Surrogate-model predictions for possibly hypothetical materials

At the ML-r²SCAN level, K₆Mo₂O₇ClF₃ [P3m1] shows an electron mass parallel to the c-axis of 9.9 m0.

According to ML-r²SCAN+rVV10, RbLaIn₄I₈ [I4̄] has an electron mass parallel to the c-axis of 6.4 m0.

According to ML-r²SCAN+U, Mn₃Fe₃O₂₀F₁₅ [C2] has an electron mass parallel to the c-axis of 9.6 m0.

At the ML-r²SCAN+rVV10 level, Ba2GeS4 [Ama2] shows an electron mass parallel to the c-axis of 0.60 m0.